Machine-learning estimates for materials that may not exist (not calculations):

| formula | space group | case | functional | remark | result |
|---|---|---|---|---|---|
| CoRhSe3 | Pna21 | (0 0 1) surface plane | ML-r2SCAN meta-GGA | - | workfunction 5.27 eV |
| ScCu24Mg7 | Fm-3m | - | ML-r2SCAN meta-GGA | - | enthalpy of formation -0.08 eV atom⁻¹ |
| OsSbSe | P21/c | V_Os defect | ML-r2SCAN with HSE06 band edges | further charges may be stable | (-1/0) charge transition level above the VBM 0.77 eV |
| KSTe3 | R-3 | - | ML-r2SCAN meta-GGA | - | bulk modulus K 13.8 GPa |
| amorphous Co61Ge22Ba9B8 | - | - | ML-r2SCAN meta-GGA | a learned potential made the glass | dens. 7.26 g/cc |
| BiGaO3/CaZrO3 heterostructure (substrate: NaTaO3(001)) | - | - | an ML model of a dielectric-dependent hybrid+SOC | this method failed a lab check | barrier height for holes going from the first layer to the second layer 1.28 eV |
| Fm-3m Au(111) on R-3m MgAl2Se4(0001) | - | - | ML-r2SCAN+rVV10 with HSE06 band edges | this method failed a lab check | n-type barrier height 0.90 eV |
| β-Al0.75In0.5Ga0.75O3/β-(AlxGa1−x)2O3 (x = 0.625) heterostructure (substrate: β-Al0.75Ga1.25O3(001)) | - | - | an ML model of a dielectric-dependent hybrid+SOC | this method failed a lab check | barrier height for electrons going from the first layer to the second layer 1.19 eV |
| amorphous Lu96Si4 oxide | - | - | ML-r2SCAN with HSE06's shift | a learned potential made the glass; this method failed a lab check | predicted band gap energy by the Tauc method 5.00 eV |
| Ni4Nb2O9 | Pbcn | (0 2 1) surface plane | ML-r2SCAN+U+rVV10 | - | ionization potential (IP) 6.17 eV |
| BaGeF6 | R-3m | (11-20) surface plane | ML-r2SCAN+rVV10 | - | ionization potential (IP) 9.45 eV |
| 4H-SiC/amorphous Ta0.8Sm0.2O2.3 interface | - | - | ML-r2SCAN with hybrid band edges | a learned potential made the glass; this method failed a lab check; 4f levels left out | electron barrier height 0.34 eV |